Surrogate-model predictions for possibly hypothetical materials

According to ML-DFT (r2SCAN), the cubic Nb6RhAu (111) surface (Pm-3) has an E_surf of 2.49 J m-2.